Machine-learning estimates, not calculations

Compound; Symmetry; System; Method; Remark; Result
MgO; Fm-3m; nearest-neighbour pair of Se on the O sublattice and one Sn atom in place of a host Mg atom; estimated HSE06; shallow levels aren't counted; transition level above valence band (-1/-2) 6.49 eV
c-Si; -; Pd occupying one Si site and Au at a site normally held by Si on neighbouring sites; estimated HSE06; -; pair binding energy (Au_Si(0) + Pd_Si(+1) → Au_Si–Pd_Si(+1)) 1.48 eV
zinc-blende BN; -; Re substituting for B paired with a H_i interstitial; ML-estimated HSE06; -; binding energy of the pair in charge state 0 2.66 eV
diamond; -; complex of a chlorine interstitial and a nickel atom at an interstitial site; ML-HSE06; shallow levels aren't counted; +1/0 level relative to the VBM 2.58 eV
zinc-blende InP; F-43m; nearest-neighbour configuration of a single Si atom replacing In and the F interstitial; ML-predicted HSE06; -; complex binding energy, Si_In(+1) + F_i(+1) → Si_In–F_i(+2) 0 eV
polar orthorhombic HfO2; -; nearest-neighbour pair of a vacancy left by a missing Hf atom and an empty Hf lattice site; ML-estimated HSE06; shallow levels aren't counted; energy of the 0/-1 transition below the conduction band bottom 4.46 eV
β-Ga2O3; C2/m; C on the Ga site next to a N atom occupying an O site; ML-predicted HSE06; shallow levels aren't counted; (+5/+4) level measured from the valence band maximum 0.6 eV
4H-SiC; -; Al-on-C substitution and the F interstitial side by side; ML-estimated HSE06; shallow levels aren't counted; 0/-1 level, VBM-referenced 1.6 eV
Cu2O; Pn-3m; Si substituting for Cu beside a C atom occupying an O site; surrogate HSE06; shallow levels aren't counted; ε(+1/0) − E_V 0.26 eV
θ-Al2O3; C2/m; B_Al-Fe_Al pair; surrogate HSE06; -; pair binding energy (B_Al(0) + Fe_Al(0) → B_Al–Fe_Al(0)) 0.14 eV
diamond-cubic Ge; Fd-3m; substitutional Ga on the Ge sublattice next to a Zn_Ge substitution; surrogate HSE06; shallow levels aren't counted; energy of the -1/-2 transition above the valence band top 0.27 eV
LaAlO3; R-3c; migration of interstitial Sb, rhombohedral, charge -1; estimated r2SCAN; -; diffusion barrier 0.9 eV
monoclinic ZrO2; -; La on Zr's site next to Sn on Zr's site; estimated HSE06; -; pair binding energy (La_Zr(-1) + Sn_Zr(-2) → La_Zr–Sn_Zr(-3)) -0.17 eV
HfSiO4; I41/amd; nearest-neighbor pair of a missing O atom and Br on the O site; estimated HSE06; -; complex binding energy, Br_O(+1) + v_O(+2) → Br_O–v_O(+3) 0.19 eV
Ta; Im-3m; substitutional Li on the Ta sublattice diffusing with a Ta vacancy, bcc; surrogate r2SCAN; -; migration barrier 0.82 eV
wurtzite AlN; -; Mg on Al's site next to Mn on Al's site; ML-estimated HSE06; -; stabilization energy of the pair in Mg_Al(-1) + Mn_Al(+2) → Mg_Al–Mn_Al(+1) 1.11 eV
wurtzite BeO; -; first-neighbour pair formed by C occupying one Be site and N on the O sublattice; surrogate HSE06; -; pair binding energy (C_Be(0) + N_O(-1) → C_Be–N_O(-1)) 1.76 eV
ceria (CeO2); -; single Al atom replacing Ce directly beside a single N interstitial; ML-predicted HSE06; -; binding energy of the pair in charge state -1 0.96 eV
rutile SnO2; -; substitutional Nb on the Sn site and an interstitial Sn atom on neighbouring sites; ML-predicted HSE06; shallow levels aren't counted; E(+3/+2) − E_VBM 2.47 eV
β-Si3N4; -; nearest-neighbour configuration of Hf occupying one Si site and the Y-on-Si substitution; surrogate HSE06; -; binding energy for Hf_Si(0) + Y_Si(-1) → Hf_Si–Y_Si(-1) 0.05 eV
cubic In2O3; -; As at a site normally held by O with La substituting for In as its nearest neighbour; ML-HSE06; shallow levels aren't counted; ε(+1/0) above the valence band maximum 2.16 eV
anatase (TiO2); -; single S atom replacing O directly beside an extra H atom between lattice sites; ML-predicted HSE06; -; binding energy, neutral complex from neutral partners 0.14 eV
zircon, ZrSiO4; -; Cd_Si-Li_i pair; ML-HSE06; -; binding energy of the complex formed via Cd_Si(-2) + Li_i(-1) → Cd_Si–Li_i(-3) 0 eV
zinc-blende ZnSe; -; Se-site Ga with an adjacent Se vacancy in charge state -1; ML-r2SCAN; -; migration energy 2.11 eV
SiGe, ordered as zinc blende (the real alloy is random); -; nearest-neighbor pair of a F interstitial and substitutional Sb on the Si sublattice; surrogate HSE06; -; binding energy for Sb_Si(+1) + F_i(+1) → Sb_Si–F_i(+2) -0.32 eV
α-quartz SiO2; -; Li_i-Si_i complex; ML-estimated HSE06; -; complex binding energy for total charge +3 -1.76 eV
wurtzite GaN; -; substitutional Cl on the N site next to Ca at a site normally held by Ga; estimated HSE06; -; defect-pair binding energy for Ca_Ga(-1) + Cl_N(+2) → Ca_Ga–Cl_N(+1) 1.3 eV
bulk 2H-MoS2; -; Ge replacing a Mo atom paired with a Co interstitial; surrogate HSE06; -; energy lowering upon pairing, Ge_Mo(-1) + Co_i(+1) → Ge_Mo–Co_i(0) 0.66 eV
zinc-blende ZnS; -; complex of an extra, interstitial Na atom and interstitial Ni; ML-predicted HSE06; shallow levels aren't counted; ε(+3/+2) − E_V 0.27 eV
GaP; F-43m; interstitially diffusing Mo, q = +3, zinc-blende; ML-estimated r2SCAN; -; migration enthalpy 1.84 eV
Sc2O3; Ia-3; 0 state of mobile interstitial Se, bixbyite; estimated r2SCAN; -; rate-limiting migration barrier 1.36 eV
zinc-blende AlAs; -; nearest-neighbor pair of a copper interstitial and a vacant arsenic site; estimated HSE06; -; complex binding energy, v_As(+1) + Cu_i(+1) → v_As–Cu_i(+2) 0.76 eV